Surrogate-model predictions

Calculations on O on N's site next to interstitial Cu in wurtzite GaN [P63mc] with ML-HSE06 hybrid DFT yield an association energy for Fermi energy at the conduction band edge (isolated defects minus complex) of 1.09 eV.